Machine-learning estimates, not calculations

Compound, Symmetry, System, Functional, Result
monoclinic ZrO2, P21/c, Ca_Zr-V_Zr pair, surrogate HSE06, "energy lowering upon pairing, Ca_Zr(-2) + v_Zr(-4) → Ca_Zr–v_Zr(-6) -1.05 eV"
tetragonal SrTiO3, -, S_O-Zn_Ti pair, ML-predicted HSE06, equilibrium binding energy at the conduction band's bottom 0.32 eV
zinc-blende CdTe, -, nearest-neighbour pair of a single In atom replacing Cd and an interstitial Li atom, estimated HSE06, binding energy (positive if they attract) (In_Cd(+1) + Li_i(+1) → In_Cd–Li_i(+2)) -0.31 eV
θ-Al2O3, -, complex of one Si atom in place of a host Al atom and S occupying one O site at nearest-neighbour separation, ML-HSE06, binding energy (positive if they attract) (S_O(+2) + Si_Al(+1) → S_O–Si_Al(+3)) -1.2 eV
monoclinic HfO2, P21/c, Mn atom at an interstitial site beside substitutional W on the Hf sublattice, ML-predicted HSE06, binding energy at E_F = the conduction band's bottom 0.59 eV
α-quartz SiO2, P3221, Hf substituting for Si paired with O at a site normally held by Si at nearest-neighbour distance, ML-HSE06, complex binding energy for total charge +1 1.01 eV
2H-MoS2, -, Be on the Mo sublattice adjacent to an interstitial O atom, ML-estimated HSE06, binding energy (positive if they attract) (Be_Mo(-2) + O_i(0) → Be_Mo–O_i(-2)) 0.43 eV
rutile SnO2, -, nearest-neighbour configuration of a single K interstitial and a single Ta atom replacing Sn, estimated HSE06, "complex binding energy, Ta_Sn(+1) + K_i(+1) → Ta_Sn–K_i(+2) -0.26 eV"
diamond cubic Si, Fd-3m, nearest-neighbor pair of interstitial Co and P in place of one Si atom, surrogate HSE06, binding energy (positive if they attract) (between neutral defects) 0.24 eV
zinc-blende GaAs, -, fluorine atom occupying an arsenic site next to indium at a gallium site, ML-predicted HSE06, pair binding energy for a Fermi level at the conduction band's bottom 0.62 eV
wurtzite GaN, P63mc, Sr on Ga's site next to Zr on Ga's site, estimated HSE06, binding energy for E_F pinned at the conduction band's bottom 0.54 eV
"Hf0.5Zr0.5O2 in hafnia's polar orthorhombic form, with Hf and Zr in alternate (001) planes", -, interstitial Co beside substitutional Re on the Zr sublattice, ML-HSE06, association energy for Re_Zr(+2) + Co_i(+1) → Re_Zr–Co_i(+3) 0 eV
bixbyite Y2O3, -, Ti on Y's site next to interstitial Cl, surrogate HSE06, binding energy of the -1 complex 0.57 eV
beta-Si3N4, -, C_N-Fe_Si complex, ML-estimated HSE06, binding energy in the neutral charge state 1.22 eV
bulk 2H-WSe2, -, complex of interstitial N and Na occupying one W site at nearest-neighbour separation, ML-HSE06, binding energy (positive if they attract) (Na_W(0) + N_i(+1) → Na_W–N_i(+1)) 1.86 eV
4H-SiC, -, interstitial K atom and Pd substituting for Si on neighbouring sites, ML-estimated HSE06, "binding energy, neutral complex from neutral partners 2.84 eV"
wurtzite AlN, P63mc, C on N's site next to interstitial N, surrogate HSE06, binding energy (positive if they attract) (C_N(+1) + N_i(+3) → C_N–N_i(+4)) 3.15 eV
BN, F-43m, W-on-B substitution immediately neighbouring the Li_B substitutional defect, surrogate HSE06, equilibrium binding energy at the conduction band's bottom 0 eV
"SiGe, ordered as zinc blende (the real alloy is random)", -, extra F atom between lattice sites paired with O at an interstitial site at nearest-neighbour distance, ML-predicted HSE06, equilibrium binding energy at the conduction band's bottom 0.48 eV
rhombohedral LaAlO3, R-3c, Ga replacing a La atom next to a H_i interstitial, ML-estimated HSE06, binding energy (attraction positive) for Ga_La(0) + H_i(-1) → Ga_La–H_i(-1) 1.36 eV
"In0.5Ga0.5As, with In and Ga in alternate (001) planes (the real alloy is mostly random)", -, Nb substituting for In immediately neighbouring Hf at a site normally held by In, estimated HSE06, binding energy for all-neutral constituents 0.1 eV
tungstenite (WS2), P63/mmc, C_S-In_W complex, surrogate HSE06, binding energy of the -1 complex 0.36 eV
cubic Sc2O3, Ia-3, N on O's site next to interstitial Be, surrogate HSE06, fixed-charge binding energy (q = +1) 1.54 eV
wurtzite ZnO, -, "extra, interstitial Cu atom paired with an extra, interstitial Zn atom", ML-HSE06, energy gain upon Cu_i(+2) + Zn_i(+2) → Cu_i–Zn_i(+4) -1.49 eV
"hafnon, HfSiO4", -, Ge on the Hf sublattice and one As atom in place of a host O atom side by side, surrogate HSE06, complex binding energy for total charge +3 2.18 eV
zinc-blende GaP, -, complex of In at a site normally held by Ga and the In_Ga substitutional defect at nearest-neighbour separation, surrogate HSE06, binding energy (positive if they attract) (between neutral defects) 0 eV
sinoite (Si2N2O), -, complex of Te substituting for O and a vacancy on the Si site, estimated HSE06, binding energy (positive if they attract) (Fermi level at mid-gap) 5.15 eV
hexagonal La2O3, P-3m1, Br replacing an O atom paired with substitutional N on the O sublattice, ML-estimated HSE06, binding energy (positive if they attract) (Br_O(+1) + N_O(+1) → Br_O–N_O(+2)) 0.49 eV
wurtzite BeO, P63mc, Hf in place of one Be atom paired with Si on the Be site, ML-estimated HSE06, pair binding energy at total charge -4 1.54 eV
c-BAs, -, Zr_B substitutional defect and substitutional Li on the B site on neighbouring sites, ML-estimated HSE06, binding energy (positive if they attract) (between neutral defects) 2.15 eV
bixbyite In2O3, Ia-3, Al_In-Be_In pair, ML-estimated HSE06, pair binding energy at total charge +2 0.36 eV
β-Ga2O3, C2/m, "Zn replacing a Ga atom next to an extra, interstitial O atom", surrogate HSE06, binding energy (attraction positive) for Zn_Ga(-1) + O_i(-2) → Zn_Ga–O_i(-3) -0.63 eV